The following values are all machine-learning estimates of the named functional's results, rather than calculations or measurements. Some random noise has been added.

As for Zn substituting for Si and one P atom in place of a host Si atom on neighbouring sites in Si (Fd-3m), the pair binding energy (energy of the isolated neutral defects minus that of the neutral pair) with estimated HSE06 comes out at 2.33 eV.
Question: For Ta(110) in contact with BaO-ended BaTiO3(001) (cubic perovskite structure) across an interface containing 10.5 atoms/nm² of N (remark: not checked against measurements), what is the work of separation (relaxed, with the impurity staying on whichever surface gives the lower energy) in estimated r2SCAN? Answer: 0.9 J/m2.
The estimated r2SCAN functional places the bulk-to-interface transfer energy (dopant energy at the best interface site minus that in the semiconductor) for Ge occupying one Si site at the interface between Au and Si(111) (remark: an idealized interface) at 0.22 eV.
With the estimated HSE06 functional, the total binding energy for the Sn3AlV cluster in germanium (remark: all defects neutral) works out to 2.29 eV.
Here the solute segregation energy (energy with the dopant at its preferred interface site less that with it in the semiconductor) for Se substituting for Ge at the buried interface of ZrGe2-covered Ge(111) (remark: an idealized interface) is given by estimated r2SCAN as about -3.0 eV.
Estimated HSE06 | a single TeSnV defect in Ge | total binding energy (fully separated minus clustered, neutral charge states throughout) | about 3.3 eV
Based on estimated r2SCAN, the dopant segregation energy (positive if the dopant prefers the semiconductor interior to every interface site) for the Au interstitial at the interface that Si(111) forms with CoSi2 (remark: an idealized interface) is estimated at -1.4 eV.
For the relaxed work of adhesion for Pb(111) deposited over an amount of F equivalent to 0.82 ML on CrB-type NbB(010) (remark: this method has passed no lab check, and failed one on pairs that react), the estimated r2SCAN+rVV10 value is 1.1 J/m2.
Method: estimated r2SCAN+rVV10; property: relaxed work of adhesion; structure: the Fe(110)/Al-ended γ-LiAlO2-type LiAlO2(101) boundary decorated with 4.8 S atoms per square nanometre (remark: this method failed a lab check: a work of adhesion's change between two substrates); value: about 0.7 J/m².
This section concerns Ge (Fd-3m) with the Zr_i defect sitting right next to the Te_Ge substitutional defect, whose binding energy (cost of moving the two defects far apart, all species neutral) in estimated HSE06 is about 1.1 eV.
Using estimated r2SCAN+rVV10, we find that the relaxed work of separation (cost per unit area of detaching the film, with the impurity on the more favourable face) for the Cr(110)/C-ended WC(0001) (tungsten carbide structure) interface with N at an areal density of 9.6 nm^-2 (remark: this method has passed no lab check, and failed one on pairs that react) is about 3.8 J/m².
The estimated HSE06 data give the defect-defect binding energy for a single Hf interstitial in the first coordination shell of one N atom in an interstitial position in germanium (remark: all defects neutral) as 2.9 eV.
If you need the interface segregation energy (lowest-energy interface site minus semiconductor bulk site) for TaC on Ge(001) with the Bi_Ge substitutional defect at the interface (remark: an idealized interface), estimated r2SCAN gives -1.02 eV.
Estimated HSE06 pair binding strength (energy by which the neutral pair lies below its separate neutral constituents) for Zn occupying one Sc site next to B at a site normally held by Sc in bixbyite Sc2O3: about 0.5 eV.
Estimated HSE06 predicts the interstitial-to-cluster binding energy for a vacancy whose nearest neighbours include one C in Ge (Fd-3m) with interstitial O attached (remark: all defects neutral) to be 1.79 eV.
Note on a single Ru interstitial at the junction of SrSi and Ge(001) (remark: an idealized interface): segregation energy per atom (most stable interface position minus a position inside the semiconductor) with estimated r2SCAN is -1.77 eV.
In the case of Ni at an interstitial site at the interface of Ge(110) with an overlayer of LaGe (remark: an idealized interface), the segregation energy (dopant energy at the best interface site minus that inside the semiconductor) from estimated r2SCAN is about -1.8 eV.
